Neural-network predictions for materials that may not exist:

ML-r2SCAN with HSE06 band edges predicts that V<sub>K</sub> in orthorhombic AgK<sub>2</sub>PSe<sub>4</sub> in Pmn2<sub>1</sub>, No. 31 (under the most favorable growth conditions for the defect) (remark: further charges may be stable) has an energy of formation for net charge -1 with the electron chemical potential at the VBM of 1.13 eV.

ML-r2SCAN+rVV10 with HSE06 band edges gives V<sub>Ag</sub> in orthorhombic KAgO in Pnma, No. 62 (under the most favorable growth conditions for the defect) (remark: further charges may be stable) an energy of formation for net charge -1 with the electron chemical potential at the VBM of 2.57 eV.

ML-r2SCAN with HSE06 band edges gives Li<sub>Sr</sub> in monoclinic Sr<sub>2</sub>GeO<sub>4</sub> in P2<sub>1</sub>/c, No. 14 (under the most favorable growth conditions for the defect) (remark: further charges may be stable) an energy of formation for net charge -1 with the electron chemical potential at the VBM of 3.25 eV.

ML-r2SCAN with HSE06 band edges predicts that the hydrogen interstitial in copper zinc germanium sulfide (Cu2ZnGeS4) in Pmn21 (defect formation energy minimized over growth conditions) (remark: further charges may be stable) has an energy of formation for net charge -1 with the electron chemical potential at the VBM of 3.20 eV.

ML-r2SCAN+rVV10 with HSE06 band edges predicts that V<sub>F</sub> in monoclinic Tl<sub>2</sub>CuF<sub>5</sub> in C2/c, No. 15 (under the most favorable growth conditions for the defect) (remark: further charges may be stable) has an energy of formation for net charge -1 with the electron chemical potential at the VBM of 3.49 eV.

ML-r2SCAN with HSE06 band edges gives Ba<sub>Pa</sub> in tetragonal RbBaPaO<sub>4</sub> in I4mm, No. 107 (under the most favorable growth conditions for the defect) (remark: further charges may be stable) an energy of formation for net charge -1 with the electron chemical potential at the VBM of 5.16 eV.

ML-r2SCAN with HSE06 band edges gives F<sub>S</sub> in trigonal Li<sub>4</sub>P<sub>2</sub>S<sub>6</sub> in P-3m1, No. 164 (under the most favorable growth conditions for the defect) (remark: further charges may be stable) an energy of formation for net charge -1 with the electron chemical potential at the VBM of 3.34 eV.

ML-r2SCAN with HSE06 band edges gives H<sub>i</sub> in orthorhombic Sr<sub>2</sub>ZnO<sub>3</sub> in Pnma, No. 62 (under the most favorable growth conditions for the defect) (remark: further charges may be stable) an energy of formation for net charge -1 with the electron chemical potential at the VBM of 5.34 eV.

ML-r2SCAN with HSE06 band edges gives Se vacancy in Ag2PbGeSe4 in I-4 (in the growth that favours it most) (remark: further charges may be stable) an energy of formation for net charge -1 with the electron chemical potential at the VBM of 2.08 eV.

ML-r2SCAN with HSE06 band edges gives Ti<sub>Cs</sub> in tetragonal CsMnIrH<sub>6</sub> in P4/nmm, No. 129 (under the most favorable growth conditions for the defect) (remark: further charges may be stable) an energy of formation for net charge -1 with the electron chemical potential at the VBM of 6.83 eV.

ML-r2SCAN with HSE06 band edges predicts that S on Mg's site in MgSiAsP in Cc (in the growth that favours it most) (remark: further charges may be stable) has an energy of formation for net charge -1 with the electron chemical potential at the VBM of 3.98 eV.

ML-r2SCAN with HSE06 band edges gives Sn<sub>i</sub> in orthorhombic YSn<sub>3</sub>N<sub>5</sub> in P2<sub>1</sub>2<sub>1</sub>2<sub>1</sub>, No. 19 (under the most favorable growth conditions for the defect) (remark: further charges may be stable) an energy of formation for net charge -1 with the electron chemical potential at the VBM of 7.25 eV.